Every entry in this file is a machine-learned estimate of what the listed functional would return, not a calculated or measured result. Some random noise has been added.

Within ML-predicted r2SCAN, the work of separation after relaxation for the interface between Ir(111) and Si3N4(0001) (α-silicon nitride structure) containing 13.5 atoms of F per square nanometre (remark: not checked against measurements) comes to 0.7 J/m2.
We consider the nearest-neighbour configuration of Fe occupying one Si site and the Cd-on-Si substitution in SiGe, for which the ML-predicted HSE06 binding energy (energy released when two neutral defects form a neutral pair) is about 0.2 eV.
In the ML-predicted HSE06 description of a cluster of three Te substituted next to a vacancy in germanium after capturing a single Mn interstitial (remark: all defects neutral), the interstitial-to-cluster binding energy is 2.0 eV.
The entry for the interface between Pb(111) and B-ended aluminium diboride-type TaB2(0001) containing H at a coverage of 0.86 ML (remark: not checked against measurements) records the ML-predicted r2SCAN relaxed work of separation (impurity left on the energetically preferred surface) as 0.2 J/m².
At the ML-predicted r2SCAN level, the bulk-to-interface transfer energy (dopant energy at the best interface site minus that in the semiconductor) for the V/SiGe(110) interface with S occupying one Si site (remark: an idealized interface) is -3.4 eV.
Method: ML-predicted r2SCAN; property: interfacial dopant segregation energy; structure: a single W interstitial at the Ge(001) face beneath a layer of GdSi (FeB type) (remark: an idealized interface); value: about -4.4 eV.
The ML-predicted r2SCAN segregation energy (dopant energy at the best interface site minus that inside the semiconductor) for the Nb3Ge/Ge(110) interface with an interstitial N atom (remark: an idealized interface) is -3.14 eV.
Property: work of separation after relaxation; system: the Co(0001)/TaN(110) (rock salt structure) junction incorporating 3.7e14 atoms/cm² of O (remark: not checked against measurements); ML-predicted r2SCAN value: 2.60 J/m2.
At the ML-predicted r2SCAN level, the segregation energy (best interface site versus semiconductor bulk, negative values favour pile-up) for B at an interstitial site where amorphous SiO2 meets SiGe3(001) (remark: an idealized interface; a learned potential made the glass) is -4.2 eV.
The predicted bulk-to-interface transfer energy (dopant energy at the best interface site minus that in the semiconductor) for YGa2 on SiGe(110) with Ta at an interstitial site at the interface (remark: an idealized interface), using ML-predicted r2SCAN, is -1.6 eV.
System: the Nb(110)-on-La2O3(0001) (A-type sesquioxide structure) interface carrying an amount of P equivalent to 0.42 ML (remark: this method failed a lab check: a work of adhesion's change between two substrates); functional: ML-predicted r2SCAN+rVV10; film-substrate work of separation (including relaxation, with the impurity remaining on the surface where it is more stable): 1.4 J/m2.
Using ML-predicted r2SCAN+rVV10, we find that the relaxed separation work (lower of the values for leaving the impurity on the film or on the substrate) for an interface holding a sheet density of 8.6e14 S atoms per cm² between Ca(001) and Hf-ended aluminium diboride-type HfB2(0001) (remark: this method has passed no lab check, and failed one on pairs that react) is 1.6 J/m².
[ML-predicted r2SCAN+rVV10] The relaxed work of adhesion for Cu(001) on polar orthorhombic hafnia-type HfO2(110) with O at an areal density of 10.9 nm^-2 trapped beneath the film (remark: this method failed a lab check: a work of adhesion's change between two substrates) is 1.57 J/m².
For a system consisting of the Zn interstitial at the plane of contact between GdSi2 (ThSi2 type) and Ge(001) (remark: an idealized interface), the ML-predicted r2SCAN bulk-to-interface segregation energy is -2.2 eV.
